Predictions of a model fitted to DFT for materials that may not exist (not first-principles results):

We ran ML-r2SCAN on CsLa4Ta5W3O28 in P1 and found that its electronic dielectric constant is 3.97.